Estimates, from a fitted model

Columns: ML-estimated volume per atom [Å³]; ML-estimated bulk modulus [GPa]; ML-estimated linear thermal expansion coefficient [10⁻⁶/K]; ML-estimated formation energy [eV atom⁻¹]
Zr6CuCCl15 = 23.7 31 21 -1.87
K₆Tm₃Ag₁₂Bi₈ intermetallic = 27.5 37 24 -0.37